Surrogate-model predictions

β′-NbRu(101)/tetragonal Zr5Te4(100) junction by estimated r2SCAN+rVV10 → work per unit area to separate the interface into two free surfaces 1.8 J/m²
P63/mmc Zr(10-10) on P63/mmc Tc(10-11) by estimated r2SCAN+rVV10 → work per unit area to separate the interface into two free surfaces 4.9 J/m²
orthorhombic Ru2Si(010)/pyrochlore Gd2Ti2O7(110) junction by estimated r2SCAN+rVV10 (remark: this method failed a lab check: work of separation) → work per unit area to separate the interface into two free surfaces 1.1 J/m²
I4/mmm HfH2(101) on Cmcm YGe3(021) by estimated r2SCAN+rVV10 → work per unit area to separate the interface into two free surfaces 1.8 J/m²
bcc W(111)/C15 YRh2(100) junction by estimated r2SCAN+rVV10 → work per unit area to separate the interface into two free surfaces 4.6 J/m²
rhombohedral Ni3S2(10-11)/cubic LiBr(110) junction by estimated r2SCAN+rVV10 (remark: this method failed a lab check: work of separation) → work per unit area to separate the interface into two free surfaces 0.3 J/m²
monoclinic Ta6S(10-1)/cubic LiCl(100) junction by estimated r2SCAN+rVV10 (remark: this method failed a lab check: work of separation) → work per unit area to separate the interface into two free surfaces 0.7 J/m²
tetragonal TiSb2(110)/hexagonal MoS2(0001) junction by estimated r2SCAN+rVV10 (remark: this method failed a lab check: work of separation) → work per unit area to separate the interface into two free surfaces 0.4 J/m²